* Ca5Pt2Au (space group P6/mmm): ML-r²SCAN predicted bandgap 0.00 eV